Estimated by a model fitted to DFT

Task: estimate the ML-estimated r2SCAN+rVV10 result for the cubic LuPd(110)/orthorhombic Ag<sub>2</sub>BaSnS<sub>4</sub>(001) interface (remark: this method failed a lab check: work of separation).
Answer: W<sub>sep</sub> 1.92 J m⁻²

Task: estimate the ML-estimated r2SCAN+rVV10 result for Pnma SrRuO3(010) on Fm-3m YP(100).
Answer: W<sub>sep</sub> 3.43 J m⁻²

Q: What does ML-estimated r2SCAN+rVV10 give for the monoclinic Hf<sub>2</sub>Te(001)/rhombohedral Bi(01-15) interface?
A: The W<sub>sep</sub> is 0.99 J m⁻².

Q: What does ML-estimated r2SCAN+rVV10 give for the rhombohedral PdCoO<sub>2</sub>(01-15)/C40 TaGe<sub>2</sub>(0001) interface?
A: The W<sub>sep</sub> is 2.95 J m⁻².

Task: estimate the ML-estimated r2SCAN+rVV10 result for P-3m1 PtSe2(0001) on P-6m2 NbN(10-11).
Answer: W<sub>sep</sub> 2.08 J m⁻²

Q: What does ML-estimated r2SCAN+rVV10 give for the cubic Ge(111)/cubic GaP(111)B interface?
A: The W<sub>sep</sub> is 1.89 J m⁻².

Q: What does ML-estimated r2SCAN+rVV10 give for the tetragonal Nb<sub>3</sub>Si<sub>2</sub>(100)/hexagonal PtSb(10-10) interface?
A: The W<sub>sep</sub> is 2.52 J m⁻².

Task: estimate the ML-estimated r2SCAN+rVV10 result for the A15 Cr<sub>3</sub>Si(100)/rock-salt NaI(110) interface (remark: this method failed a lab check: work of separation).
Answer: W<sub>sep</sub> 0.78 J m⁻²

Task: estimate the ML-estimated r2SCAN+rVV10 result for the PbFCl-type NdOCl(001)/tetragonal ZnSnP<sub>2</sub>(100) interface.
Answer: W<sub>sep</sub> 0.36 J m⁻²

Task: estimate the ML-estimated r2SCAN+rVV10 result for the orthorhombic Si<sub>2</sub>N<sub>2</sub>O(110)/rhombohedral MgTiO<sub>3</sub>(01-12) interface.
Answer: W<sub>sep</sub> 2.79 J m⁻²

Q: What does ML-estimated r2SCAN+rVV10 give for the hexagonal GaN(11-20)/cubic RbBr(100) interface?
A: The W<sub>sep</sub> is 0.35 J m⁻².

Task: estimate the ML-estimated r2SCAN+rVV10 result for Pm-3m ScPt(110) on Pnma TiSi(210).
Answer: W<sub>sep</sub> 2.63 J m⁻²

Q: What does ML-estimated r2SCAN+rVV10 give for Pm-3m YZn(100) on P-3m1 Zr5Te6(11-20)?
A: The W<sub>sep</sub> is 2.1 J m⁻².

Q: What does ML-estimated r2SCAN+rVV10 give for the antifluorite Ir<sub>2</sub>P(110)/cubic AlP(100) interface (remark: this method failed a lab check: work of separation)?
A: The W<sub>sep</sub> is 3.04 J m⁻².

Task: estimate the ML-estimated r2SCAN+rVV10 result for the tetragonal YSi<sub>2</sub>(001)/orthorhombic Sb<sub>2</sub>Se<sub>3</sub>(100) interface (remark: this method failed a lab check: work of separation).
Answer: W<sub>sep</sub> 0.52 J m⁻²

Q: What does ML-estimated r2SCAN+rVV10 give for the CsCl-type PrCd(111)/CsCl-type PrHg(110) interface?
A: The W<sub>sep</sub> is 1.86 J m⁻².

Task: estimate the ML-estimated r2SCAN+rVV10 result for the monoclinic ZrS<sub>3</sub>(001)/tetragonal AlInP<sub>2</sub>(100) [zincblende (110)] interface.
Answer: W<sub>sep</sub> 0.26 J m⁻²

Task: estimate the ML-estimated r2SCAN+rVV10 result for the anti-ThCr2Si2-type La<sub>2</sub>BiO<sub>2</sub>(103)/cubic MgAg(100) interface.
Answer: W<sub>sep</sub> 1.32 J m⁻²

Q: What does ML-estimated r2SCAN+rVV10 give for the cubic ZrB<sub>12</sub>(100)/rock-salt ThSe(100) interface?
A: The W<sub>sep</sub> is 2.52 J m⁻².

Q: What does ML-estimated r2SCAN+rVV10 give for the monoclinic AlGa<sub>3</sub>N<sub>4</sub>(010) [wurtzite (11-20)]/cubic CoAl<sub>2</sub>O<sub>4</sub>(111) interface?
A: The W<sub>sep</sub> is 2.11 J m⁻².

Task: estimate the ML-estimated r2SCAN+rVV10 result for the fcc Al(110)/rhombohedral Bi<sub>2</sub>Te<sub>2</sub>Se(0001) interface (remark: this method failed a lab check: work of separation).
Answer: W<sub>sep</sub> 0.47 J m⁻²

Task: estimate the ML-estimated r2SCAN+rVV10 result for the hexagonal Hf(0001)/hexagonal Ta<sub>4</sub>AlC<sub>3</sub>(0001) interface.
Answer: W<sub>sep</sub> 5.1 J m⁻²

Task: estimate the ML-estimated r2SCAN+rVV10 result for the C49 ZrSi<sub>2</sub>(021)/AlB2-type ThNi<sub>2</sub>(0001) interface.
Answer: W<sub>sep</sub> 4.29 J m⁻²

Task: estimate the ML-estimated r2SCAN+rVV10 result for the cubic LaRu<sub>2</sub>(100)/hexagonal Ti<sub>2</sub>AlC(0001) interface.
Answer: W<sub>sep</sub> 3.95 J m⁻²

Q: What does ML-estimated r2SCAN+rVV10 give for the fcc Cu(111)/orthorhombic Cu<sub>2</sub>SnTe<sub>3</sub>(010) interface?
A: The W<sub>sep</sub> is 1.31 J m⁻².

Task: estimate the ML-estimated r2SCAN+rVV10 result for P6422 TaSi2(10-10) on I4/mmm Ca4Sb2O(001) (remark: this method failed a lab check: work of separation).
Answer: W<sub>sep</sub> 1.48 J m⁻²

Q: What does ML-estimated r2SCAN+rVV10 give for the MAX-phase Ti<sub>2</sub>GaN(0001)/CsCl-type TmTl(100) interface?
A: The W<sub>sep</sub> is 3.37 J m⁻².

Task: estimate the ML-estimated r2SCAN+rVV10 result for the trigonal Ta<sub>2</sub>C(10-10)/scheelite-type ZrGeO<sub>4</sub>(001) interface (remark: this method failed a lab check: work of separation).
Answer: W<sub>sep</sub> 2.85 J m⁻²

Task: estimate the ML-estimated r2SCAN+rVV10 result for the hexagonal AlB<sub>2</sub>(0001)/cubic ZrB<sub>12</sub>(111) interface.
Answer: W<sub>sep</sub> 4.84 J m⁻²

Q: What does ML-estimated r2SCAN+rVV10 give for the bcc Mo(100)/B2 HoMg(110) interface?
A: The W<sub>sep</sub> is 3.35 J m⁻².

Q: What does ML-estimated r2SCAN+rVV10 give for the hexagonal YB<sub>2</sub>(10-11)/cubic Mg<sub>2</sub>Sn(110) interface (remark: this method failed a lab check: work of separation)?
A: The W<sub>sep</sub> is 1.75 J m⁻².

Q: What does ML-estimated r2SCAN+rVV10 give for the cubic HfW<sub>2</sub>(100)/antiperovskite Sr<sub>3</sub>BiN(100) interface (remark: this method failed a lab check: work of separation)?
A: The W<sub>sep</sub> is 2.56 J m⁻².